README: all listed values are machine-learned estimates of what the stated method would give and should not be cited as calculations or measurements. Some random noise has been added.

In the surrogate r²SCAN+rVV10 description of the sodium(110)/B-ended titanium diboride (0001) interface with 2.8 F atoms per square nanometre (remark: this method has passed no lab check, and failed one on pairs that react), the work of separation (relaxed separated slabs minus the joined interface, per unit area, with the impurity on its preferred side) is 1.9 J/m2.
Result for an overlayer of molybdenum(110) on lanthanum oxyorthosilicate (-101) with P impurities at 6.9e14 cm⁻² at the buried interface (remark: this method failed a lab check: a work of adhesion's change between two substrates), surrogate r²SCAN+rVV10 level, interfacial work of separation: 0.8 J/m2.
With surrogate r²SCAN+rVV10, the relaxed film-substrate work of separation for lead(111)/hafnium germanate (112) with 1.38 ML of O between film and substrate (remark: this method failed a lab check: a work of adhesion's change between two substrates) is 1.0 J/m2.
What does surrogate r²SCAN+rVV10 give for the relaxed film-substrate work of separation of an interface holding 2.8e14 atoms/cm² of O between tin(100) and tin dioxide (101) (remark: this method failed a lab check: a work of adhesion's change between two substrates)? 1.3 J/m2.
What does surrogate r2SCAN give for the relaxed separation energy per unit area of the tin(100)/hafnium carbide (001) interface after the addition of a sheet density of 6.5e14 Cl atoms per cm² (remark: not checked against measurements)? 0.8 J/m2.
Surrogate r²SCAN+rVV10 puts the relaxed separation work (lower of the values for leaving the impurity on the film or on the substrate) for the rhodium(111)/Ti-ended titanium silicon carbide (0001) interface with 0.33 ML of S (remark: this method has passed no lab check, and failed one on pairs that react) at 2.1 J/m2.
